Properties predicted by machine learning for materials that may not exist.

With ML-r2SCAN, we obtain for ordered CdSe0.8S0.2 [No. 156] (at 300 K) an isotopically pure lattice thermal conductivity of 5.4 W/mK.

Calculations on Zr2Ru3Sb2 [R3m] (temperature: 300) with ML-r2SCAN yield a lattice contribution to the thermal conductivity at 300 K (directional average, single isotope per element, r2SCAN + BTE) of 12.0 W/mK.

Calculations on Ac3WO6(BO3) [No. 39] (at 300 K) with ML-r2SCAN yield an isotopically pure lattice thermal conductivity of 1.48 W/mK.

With ML-r2SCAN+U, we obtain for Ce2Gd2V2Mo2O17 [No. 2] (at 300 K) an isotopically pure lattice thermal conductivity of 1.81 W/mK.